Neural-network predictions for real and hypothetical materials.

VH6C6SO2 (space group P21/c) was studied in ML-r²SCAN + spin-orbit coupling, where its magnitude of the conduction-band spin splitting equals 0.0 meV.
MoO12Sc6 (space group R-3, no. 148) was studied in ML-r²SCAN + spin-orbit coupling, where its magnitude of the conduction-band spin splitting equals 0.0 meV.
Within ML-r²SCAN + spin-orbit coupling, HgRb6Se4 (space group P6_3mc, no. 186) is found to have a magnitude of the conduction-band spin splitting of 0.0 meV.
Within ML-r²SCAN + spin-orbit coupling, BaCo2FGaO4 (space group I4/mcm, no. 140) is found to have a magnitude of the conduction-band spin splitting of 0.0 meV.
AsCl6CuK2 (space group C2, no. 5) was studied in ML-r²SCAN + spin-orbit coupling, where its magnitude of the conduction-band spin splitting equals 0.2 meV.
Within ML-r²SCAN + spin-orbit coupling, InSb3Se6 (space group R3m, no. 160) is found to have a magnitude of the conduction-band spin splitting of 56.3 meV.
Within ML-r²SCAN + spin-orbit coupling, Pt2Sb2ScY (space group Pm, no. 6) is found to have a magnitude of the conduction-band spin splitting of 5.7 meV.
Within ML-r²SCAN + spin-orbit coupling, Be2Na6Se6Zn (space group P2_1, no. 4) is found to have a magnitude of the conduction-band spin splitting of 0.0 meV.